Estimates, from a fitted model

# ML-estimated a lattice parameter [Angstrom]; ML-estimated melting point [kelvin]; ML-estimated shear modulus [gigapascals]
Ag3SBr0.74I0.26 [Pm-3m, #221]: 7.95, 900, 10.7
PrVSi3 [P63/mmc]: 6.53, 1700, 84
lanthanum platinum oxide La2Pt6O3 [P-62m, #189]: 6.80, 1800, 48.2
Mn1.9Cr19Fe17.1Cu9Mo19Os34 [Fm-3m, #225]: 4.432, 1800, 123
V0.5Cr0.5 intermetallic [Im-3m, #229]: 2.953, 2000, 68
Ti4MnC5 [Fm-3m]: 5.062, 2800, 185
Ce5Fe2B6 [R-3m]: 6.65, 1700, 57
MnGa2H8 [I41/acd]: 9.56, 450, 11.6
manganese cobalt nickel nitride Mn3Co0.94Ni0.06N0.74 [Pm-3m, #221]: 3.858, 1500, 88
HfSSe [P-3m1]: 3.659, 1700, 26.1
lithium lead oxide LiPbO4 [I4/mcm, #140]: 5.446, 910, 39.3
scandium chromium germanide ScCr2Ge2 [I4/mmm, #139]: 4.264, 1600, 59
MgTi(PtSb)2 [F-43m]: 6.38, 1400, 52
Eu16Ga13 intermetallic [P-62m, #189]: 8.75, 1100, 19.8
Fe0.08Ni0.92 [Fm-3m]: 5.868, 1700, 86
aluminum gallium arsenide Al0.14Ga0.86As [P63mc, #186]: 4.204, 1400, 44.0